* orthorhombic Mg<sub>2</sub>Si<sub>3</sub>Al (#65): ML-r2SCAN cohesive energy (E<sub>coh</sub>) 3.4 eV atom⁻¹
* tetragonal TiAl<sub>2</sub>Mo<sub>3</sub>Ir<sub>6</sub> (#139): ML-r2SCAN cohesive energy (E<sub>coh</sub>) 6.6 eV atom⁻¹
* tetragonal Li<sub>2</sub>K<sub>3</sub>OsO<sub>6</sub> (#96): ML-r2SCAN cohesive energy (E<sub>coh</sub>) 4.2 eV atom⁻¹
* orthorhombic V<sub>6</sub>Nb<sub>5</sub>Pd (#71): ML-r2SCAN cohesive energy (E<sub>coh</sub>) 5.4 eV atom⁻¹
* hexagonal ScTa<sub>5</sub>Ga<sub>3</sub> (#193): ML-r2SCAN cohesive energy (E<sub>coh</sub>) 6.1 eV atom⁻¹
* cubic YV<sub>31</sub>C<sub>32</sub> (#221): ML-r2SCAN cohesive energy (E<sub>coh</sub>) 6.6 eV atom⁻¹
* Cu2FeSb3S8 (R-3m): ML-r2SCAN cohesive energy (E<sub>coh</sub>) 3.4 eV atom⁻¹
* Co5Re2Sn4 (Pm-3): ML-r2SCAN cohesive energy (E<sub>coh</sub>) 4.5 eV atom⁻¹